The N_O defect in ZrLu2O5 (Cmcm) was studied in ML-r2SCAN with HSE06 band edges (remark: further charges may be stable), where its (0/−1) CTL above the VBM equals 2.0 eV. The V_Se defect in SiSe2 (I4/mcm) was studied in ML-DD-RSH-CAM (remark: further charges may be stable), where its (0/−1) CTL above the VBM equals 3.1 eV. Within ML-r2SCAN with HSE06 band edges, the Sm_Sr defect in Sr2BaCl6 (I4/mmm) (remark: further charges may be stable; 4f levels left out) is found to have a (0/−1) CTL above the VBM of 6.5 eV. Within ML-DD-RSH-CAM, the Co_Zn defect in minrecordite CaZnC2O6 (remark: further charges may be stable) is found to have a (0/−1) CTL above the VBM of 6.8 eV. Within ML-r2SCAN+rVV10 with HSE06 band edges, the Ag_In defect in InTm2Na3Se6 (C2/m) (remark: further charges may be stable; 4f levels left out) is found to have a (0/−1) CTL above the VBM of 0.6 eV. Within ML-r2SCAN with HSE06 band edges, the P_i defect in AlIn3P4 (I-42m) (remark: further charges may be stable) is found to have a (0/−1) CTL above the VBM of 1.4 eV. Within ML-DD-RSH-CAM, the Mg_In defect in InCuSiS4 (I-4) (remark: further charges may be stable) is found to have a (0/−1) CTL above the VBM of 1.2 eV. The V_S defect in Cu2Al2Y2S7 (P3m1) was studied in ML-HSE06 (remark: further charges may be stable), where its (0/−1) CTL above the VBM equals 1.6 eV. Within ML-r2SCAN with HSE06 band edges, Ca on Se's site in Tl2CaSe2 (R-3m) (remark: further charges may be stable) is found to have a (0/−1) CTL above the VBM of 0.9 eV. The V_Ag defect in Ag2Fe4LiNaS8 (Pc) was studied in ML-HSE06 (remark: further charges may be stable), where its (0/−1) CTL above the VBM equals 0.3 eV. Within ML-HSE06, Ba vacancy in BaSb2Te6Ru3 (P21/c) (remark: further charges may be stable) is found to have a (0/−1) CTL above the VBM of 0.0 eV. Within ML-r2SCAN with HSE06 band edges, the Al_Si defect in Y4BaSi5O17 (P2_1/m) (remark: further charges may be stable) is found to have a (0/−1) CTL above the VBM of 1.4 eV. Within ML-r2SCAN with HSE06 band edges, F on In's site in YInO3 (P63cm) (remark: further charges may be stable) is found to have a (0/−1) CTL above the VBM of 1.9 eV. Within ML-r2SCAN+rVV10 with HSE06 band edges, the N_S defect in Cu4In4Cd12Se5S15 (P-62c) (remark: further charges may be stable) is found to have a (0/−1) CTL above the VBM of 0.2 eV. Within ML-HSE06, Ge on As's site in Ag2VO2(AsO4) (P-1) (remark: further charges may be stable) is found to have a (0/−1) CTL above the VBM of 0.5 eV. Within ML-r2SCAN with HSE06 band edges, Li vacancy in K9Li3Fe4F24 (R-3) (remark: further charges may be stable) is found to have a (0/−1) CTL above the VBM of 2.0 eV. Within ML-DD-RSH-CAM, the Pt_As defect in orthorhombic ZnAs (remark: further charges may be stable) is found to have a (0/−1) CTL above the VBM of 0.3 eV. The Zn_Si defect in Sr2Si7O16 (P-4b2) was studied in ML-HSE06 (remark: further charges may be stable), where its (0/−1) CTL above the VBM equals 1.4 eV. Within ML-r2SCAN with HSE06 band edges, the V_Ta defect in WTaNaN4 (Pmn2_1) (remark: further charges may be stable) is found to have a (0/−1) CTL above the VBM of 1.7 eV. The Mg_Ga defect in AlGa3Sb4 (P-43m) was studied in ML-HSE06 (remark: further charges may be stable), where its (0/−1) CTL above the VBM equals 0.0 eV. Within ML-r2SCAN+rVV10 with HSE06 band edges, the V_O defect in MoPdSr2O6 (C2/m) (remark: further charges may be stable) is found to have a (0/−1) CTL above the VBM of 2.0 eV. Within ML-HSE06, the V_N defect in CsNiC2N2Br (I4/mmm) (remark: further charges may be stable) is found to have a (0/−1) CTL above the VBM of 2.5 eV. Within ML-HSE06, the Gd_Cu defect in CuLiO (I4/mmm) (remark: further charges may be stable; 4f levels left out) is found to have a (0/−1) CTL above the VBM of 2.2 eV. Within ML-HSE06, the C_N defect in VBa2N3 (Cmce) (remark: further charges may be stable) is found to have a (0/−1) CTL above the VBM of 1.0 eV.